Machine-learning estimates, not calculations

ML-predicted HSE06 gives the Ag-La pair (Ag_C–La_C) in diamond (C) a pair binding energy (energy cost of separating the pair) for neutral pair from neutral constituents of 6.8 eV. ML-estimated HSE06 gives the As-Y pair (As_Si–Y_Si) in 3C-SiC (remark: shallow levels aren't counted) an E(1+/0) - E_VBM of 0.29 eV.